formula  symmetry  case  functional  diffusion energy barrier [eV]
CrRh5P  P4/mmm  migration of the Cr vacancy, path: the easiest  ML-r²SCAN on a learned potential's paths  2.40
RaAl4O7  C2/c  diffusion of interstitial Ra, ion charge: 2, path: the easiest  ML-HSE06 on a learned potential's paths  1.34
Mg17CoAl11  Cm  migration of the Co vacancy, path: the easiest  ML-r²SCAN on a learned potential's paths  1.79
MgCu2O2  I41/amd  migration of the Cu vacancy, ion charge: 1, path: the easiest  ML-r²SCAN on a learned potential's paths  0.62